{"formula": "ML ZrS₂ contacted by NbC(100)", "xc": "ML-r2SCAN+rVV10", "rigid work of separation [J m-2]": 1.1}
{"formula": "amorphous Ti₀.₆₄La₀.₂₁Nb₀.₁₅O₁.₉₇", "xc": "ML-r2SCAN+rVV10", "remark": "a learned potential made the glass", "Young's modulus (Y) [GPa]": 105}
{"formula": "HfTaB4", "sg": "Cmc21", "xc": "ML-DFT (r2SCAN)", "bulk resistivity at room temperature [μΩ·cm]": 12}
{"formula": "VSi2 on AlGaSb2(110)", "xc": "ML-DFT (r2SCAN)", "interfacial energy [J m-2]": 1.6}
{"formula": "Ge", "sg": "R-3m", "case": "dilute Cu solute", "xc": "ML-r2SCAN+rVV10", "heat of solution ΔH_sol from the pure element [eV]": 1.2}
{"formula": "orthorhombic TaF₂", "sg": "Cmce", "case": "(1 0 0)-oriented surface", "xc": "ML-DFT (r2SCAN)", "ionization energy [eV]": 4.7}
{"formula": "Tl(0001)/CaF₂(111) (fluorite type) stack", "xc": "ML-r2SCAN+rVV10", "remark": "this method failed a lab check", "interfacial work of separation [J m-2]": 0.3}
{"formula": "La₂Si₂O₇(011) [P2₁/c] grown on BaS(100) [Fm-3m]", "xc": "ML-r2SCAN+rVV10 with HSE06 band edges", "Ev(La₂Si₂O₇) - Ev(BaS) [eV]": -1.8}
{"formula": "amorphous silicon tantalum yttrium oxynitride (Si₀.₅₃Ta₀.₃₆Y₀.₁₁O₁.₅₄₅N₀.₃₈₆)", "xc": "an ML model of a learned potential", "mass density ρm [g/cc]": 4.7}
{"formula": "NbVMo6", "sg": "P4/mmm", "case": "(001) surface", "xc": "an ML model of the study of adsorption in HSE06 (starting from r2SCAN's structures)", "H adsorption energy (HSE06) [eV]": -0.9}
{"formula": "V₃Pd/6H-SiC(000-1) interface", "xc": "ML-r2SCAN with HSE06 band edges", "remark": "this method failed a lab check", "Schottky barrier height for electrons [eV]": 1.0}
{"formula": "hexagonal TlSb", "sg": "P6₃mc", "xc": "ML-DFT (r2SCAN)", "enthalpy of formation [eV/atom]": 0.0}
{"formula": "tetragonal CsAuH₃", "sg": "I4/mmm", "xc": "ML-DFT (r2SCAN)", "r2SCAN high-frequency relative permittivity": 4.2}
{"formula": "film of La₂Zr₂O₇(110) [Fd-3m] on GdAlO₃(001) [Pnma]", "xc": "ML-r2SCAN+rVV10", "remark": "this method failed a lab check", "interfacial work of separation [J m-2]": 1.2}
{"formula": "orthorhombic AgMg₆Ga₆", "sg": "Immm", "xc": "ML-DFT (r2SCAN)", "enthalpy of formation [eV/atom]": -0.1}
{"formula": "tetragonal HfNbRh₆", "sg": "P4/mmm", "xc": "ML-DFT (r2SCAN)", "compression modulus [GPa]": 259}
{"formula": "Sr5Sn2P6", "sg": "Pbam", "xc": "ML-r2SCAN+rVV10", "r2SCAN-BTE orientationally averaged lattice thermal conductivity at room temperature in the isotopically pure limit [W m⁻¹ K⁻¹]": 3.1}
{"formula": "tetragonal SrLa₂Nb₂N₆", "sg": "I4/mmm", "case": "(0 0 1)-oriented surface", "xc": "ML-DFT (r2SCAN)", "surface energy σ [J m-2]": 0.9}
{"formula": "amorphous InZnGaOx (In:Zn:Ga = 48:30:22)", "xc": "ML-r2SCAN+rVV10", "remark": "a learned potential made the glass", "material density [g/cc]": 6.2}
{"formula": "glassy SiAlYON (29.7 at.% Si, 4.2 at.% Al, 4.2 at.% Y, 42.1 at.% O and 19.8 at.% N)", "xc": "ML-r2SCAN with HSE06's shift", "remark": "a learned potential made the glass; this method failed a lab check", "estimated Tauc optical gap [eV]": 5.2}
{"formula": "CaAl6(SO4)4(OH)12", "sg": "R-3m", "xc": "ML-r2SCAN+rVV10", "remark": "without LO-TO splitting", "highest Γ-point phonon frequency [cm^-1]": 3645}
{"formula": "monoclinic As₂Te₂O₉", "sg": "Cc", "xc": "ML-DFT (r2SCAN)", "orientation-averaged linear expansion coefficient α(300 K) [×10⁻⁶ K⁻¹]": 8}
{"formula": "cubic Sm₂Zr₂O₇", "sg": "Fd-3m", "case": "(2 1 1)-oriented surface, from the bulk band edges", "xc": "ML-hybrid DFT (HSE06)", "remark": "4f levels left out", "ionization energy [eV]": 6.1}
{"formula": "tetragonal Ir₂PbAl₂", "sg": "I4/mmm", "case": "(1 0 3)-oriented surface", "xc": "ML-DFT (r2SCAN)", "WF [eV]": 4.4}
{"formula": "film of Hf₅Si₃(10-10) [P6₃/mcm] on Na₃PaF₈(001) [I4/mmm]", "xc": "ML-r2SCAN+rVV10", "remark": "this method failed a lab check", "interfacial work of separation [J m-2]": 1.4}
{"formula": "orthorhombic Mg₇AlAsTe₇", "sg": "Pmm2", "xc": "ML-r2SCAN+rVV10", "modulus of elasticity in shear [GPa]": 15}
{"formula": "Ca(001) on Mo2C(101) (ζ-Fe2N structure)", "xc": "ML-r2SCAN+rVV10", "remark": "this method failed a lab check", "interfacial work of separation [J m-2]": 2.3}
{"formula": "triclinic C₁₄H₁₀N₄O₆Hg", "sg": "P-1", "xc": "ML-r2SCAN+rVV10", "modulus of elasticity in shear [GPa]": 7}
{"formula": "amorphous Hf45Zr37Al18 oxide", "xc": "ML-r2SCAN+rVV10", "remark": "a learned potential made the glass", "formation energy [eV/atom]": -3.6}
{"formula": "amorphous Hf60B40 oxynitride with 25% N", "xc": "ML-r2SCAN+rVV10", "remark": "a learned potential made the glass", "material density [g/cc]": 7.3}
{"formula": "amorphous Zn₀.₆₉W₀.₂Si₀.₁₁O₁.₅₁", "xc": "ML-r2SCAN with HSE06's shift", "remark": "a learned potential made the glass; this method failed a lab check", "estimated Tauc optical gap [eV]": 3.9}
{"formula": "film of YGa₂(10-11) [P6/mmm] on PdP₂O₆(010) [Pmna]", "xc": "ML-r2SCAN+rVV10", "remark": "this method failed a lab check", "interfacial work of separation [J m-2]": 1.5}